Estimated by a model fitted to DFT

Calculations on P on In's site next to Sn on In's site in InGaZnO4 in P2/m (an ordered alloy) with ML-DFT-HSE06 (remark: shallow levels aren't counted) yield a trap level E_t − E_v (+1/+3) of 2.5 eV.
With ML-estimated DFT-HSE06, we obtain for the complex formed by a N interstitial defect and a La atom occupying a Hf lattice site (Nᵢ–La_Hf) in m-hafnium dioxide a complex binding energy for La_Hf[−1] + Nᵢ[+2] -> (La_Hf–Nᵢ)[+1] (energy cost of separating the pair) of 0.92 eV.